Neural-network predictions:

Q: What does ML-r²SCAN give for CaAlAsO (No. 186) (300 K)?
A: The frequency below which heat is carried (50%) is 83.1 cm-1.

Q: What does ML-r²SCAN give for Y2Sc3Pd2Pt13 (No. 6)?
A: The reflectance (550 nm) is 57.9 %.

Task: estimate the ML-r2SCAN+SOC result for C14H12CoN2O10 (No. 2).
Answer: conduction spin splitting 0.0 meV

Task: estimate the ML-r²SCAN result for SrRh4Sb12 (Im-3).
Answer: universal anisotropy index 0.272

Q: What does ML-r2SCAN shifted to the HSE06 gap give for TiZn4Ge3F24 (No. 148)?
A: The birefringence at 589 nm is 0.0041.

Q: What does ML-r2SCAN+rVV10 shifted to the HSE06 gap give for Cs3K2AuSb2 (R-3m)?
A: The birefringence at 589 nm is 1.26.

Task: estimate the ML-r2SCAN+rVV10 result for Mn3Sb4(N2H4)2(OH)2P8 (P-1).
Answer: vibrational free energy (100 K) 133.9 meV/atom

Q: What does ML-r²SCAN give for ordered HfAs0.75P0.25 (No. 164)?
A: The colour CIELAB (L*) is 75.6.

Q: What does ML-r2SCAN+rVV10 and r2SCAN give for Ba2ZrSe3O (No. 71)?
A: The strongest infrared line's intensity is 1566 km/mol.

Q: What does ML-r²SCAN give for Al12Cr (No. 166)?
A: The interband ε2 (1.5 eV) is 61.2.

Q: What does ML-r²SCAN give for Li3Ca3Mg2GePt3 (No. 38)?
A: The states at the Fermi level is 0.377 per eV per atom.

Task: estimate the ML-r²SCAN result for Ca2YRuO6 (No. 166).
Answer: cohesive energy 5.79 eV/atom